Machine-learning estimates, not calculations

Ge-I, extra, interstitial Be atom beside an As_Ge substitution / ML-estimated HSE06 / binding energy for all-neutral constituents: 0.42 eV
bulk hexagonal BN, Mo_B-Sr_B pair / surrogate HSE06 / binding energy (attraction positive) for Mo_B(+1) + Sr_B(+1) → Mo_B–Sr_B(+2): 1.76 eV
zinc-blende BAs, Mn_i interstitial beside Ge on the B site / estimated HSE06 / binding energy (positive if they attract) (Ge_B(+1) + Mn_i(0) → Ge_B–Mn_i(+1)): -0.01 eV
SiGe, ordered as zinc blende (the real alloy is random), Pt on Ge's site next to interstitial Si / ML-estimated HSE06 / binding energy evaluated at mid-gap: 1.8 eV
monoclinic HfO2, nearest-neighbour pair of La at a site normally held by Hf and N at an interstitial site / estimated HSE06 / E_B (neutral): 2.55 eV
wurtzite AlN, nearest-neighbor pair of a chlorine interstitial and substitutional sulfur on the nitrogen sublattice / estimated HSE06 / binding energy of the pair in charge state +1: 0.13 eV
monoclinic ZrO2, Sb_Zr substitutional defect immediately neighbouring the La_Zr substitutional defect / ML-HSE06 / binding energy for E_F pinned at the conduction band's bottom: -0.02 eV
zircon (ZrSiO4), Mo_Zr-Y_Zr pair / estimated HSE06 / binding energy (attraction positive) for Mo_Zr(+1) + Y_Zr(-1) → Mo_Zr–Y_Zr(0): 0.33 eV
wurtzite ZnO (space group P63mc), extra C atom between lattice sites paired with one Si atom in place of a host Zn atom at nearest-neighbour distance / ML-predicted HSE06 / binding energy of the +3 complex: -0.98 eV
2H-WSe2 (space group P63/mmc), Li-on-W substitution and a single Ca atom replacing W on neighbouring sites / estimated HSE06 / association energy for Ca_W(-1) + Li_W(-1) → Ca_W–Li_W(-2): 1.48 eV
InGaZnO4 (space group P2/m), Ta-on-In substitution paired with the Be interstitial at nearest-neighbour distance, an ordered alloy / ML-HSE06 / binding energy (Fermi level at the conduction band's bottom): -0.77 eV
alpha-quartz GeO2 (space group P3121), C on O's site next to N on O's site / ML-estimated HSE06 / binding energy evaluated at mid-gap: 2.84 eV
monoclinic Ga2O3, substitutional Mo on the Ga sublattice next to a Ti atom occupying a Ga site / ML-estimated HSE06 / neutral binding energy: 0.05 eV
2H-MoS2 (space group P63/mmc), As on S's site next to Ti on Mo's site / ML-estimated HSE06 / binding energy (positive if they attract) (As_S(0) + Ti_Mo(0) + h⁺ → As_S–Ti_Mo(+1)): 0.49 eV
diamond cubic Si (space group Fd-3m), V_Si-Mn_i complex / ML-estimated HSE06 / binding energy for all-neutral constituents: 3.11 eV
bixbyite In2O3 (space group Ia-3), oxygen vacancy beside sulfur at an oxygen site / surrogate HSE06 / defect-pair binding energy for S_O(+6) + v_O(+2) → S_O–v_O(+8): -2.74 eV